The ML-estimated Debye characteristic temperature of Ti₀.₅₂W₀.₄₈B₂ is roughly 890 K.